Estimates for ideal, clean interfaces

[ML-estimated r²SCAN+rVV10] Cd(0001) bonded to Al2O3(11−20) (corundum structure) (remark: this method failed a lab check: a work of adhesion's change between two substrates): W_sep = 0.52 J/m2
[ML-estimated r²SCAN+rVV10] cubic FeSi(110)/cubic CdTe(110) junction: W_sep = 1.56 J/m2